ML-DFT-r2SCAN predicts that MgBaSe2 [#8] has an electron effective mass along [001] of 0.6 m0.

ML-r2SCAN+rVV10 gives CaHo2S4 [Pnma] an electron effective mass along [001] of 0.7 m0.

ML-DFT-r2SCAN gives BaSiF6 (barium fluosilicate) [#148] an electron effective mass along [001] of 0.6 m0.

ML-DFT-r2SCAN predicts that KNaSc2Al8O16 [R3m] has an electron effective mass along [001] of 0.9 m0.